Estimates from a network trained on simulations for materials that may not exist (not simulated directly).

With ML-r2SCAN+rVV10 with HSE06 band edges, we obtain for cubic Cu3TaS4(110) grown on tetragonal AgAlS2(101) a valence-band edge of Cu3TaS4 above that of AgAlS2 of 0.46 eV.
With ML-DFT (r2SCAN), we obtain for Cu2CoSiS4 in Pmn21, no. 31 an isotopically pure average lattice thermal conductivity at room temperature (r2SCAN, BTE) of 7.7 W/mK.
With ML-DFT (r2SCAN), we obtain for crystalline Ni3Al on amorphous ZrO2 with 2 O/nm² between them (remark: a learned potential made the glass; this method failed a lab check) an effective work function of 4.40 eV.
Calculations on Ba3Ta2MoO9 in P-3m1 with ML-r2SCAN+U (remark: without LO-TO splitting) yield a top zone-centre optical mode of 752 cm⁻¹.
Calculations on cubic TmAu(111) on top of cubic Si(110) with ML-r2SCAN+rVV10 (remark: this method failed a lab check) yield a work of separation per unit area of 2.62 J m⁻².
Calculations on amorphous S61Ta39 oxynitride with 32% N with ML-DFT (r2SCAN) (remark: a learned potential made the glass) yield an estimated Eg (with band tails) of 2.28 eV.
Calculations on the (10-1) surface of SrRhF6 in P-1 (from the bulk band edges) with ML-DFT (r2SCAN) yield an ionization energy of 7.91 eV.
Calculations on the interface of GaAsSb (Sb fraction 0.75) with InAlAs (In fraction 0.25), strained to In0.875Al0.125As (001) with ML-HSE06 + SOC (remark: this method failed a lab check) yield a conduction-band edge of In0.25Al0.75As above that of GaAs0.25Sb0.75 of 0.25 eV.